Learned estimates of DFT results for materials that may not exist

* HgAl2S4 (2L): ML-r²SCAN+rVV10 (remark: this method failed a lab check) work of separation 0.36 J m⁻²
* AgF6LaZn (P3): ML-DFT-r2SCAN (remark: without LO-TO splitting) maximum zone-center phonon frequency (no LO-TO splitting) 438 1/cm
* (001)-oriented CaGePtSi surface (P2/m): ML-DFT-r2SCAN work function 3.6 eV
* LaN4PaSr2 (P2/m): ML-DFT-r2SCAN static k value 61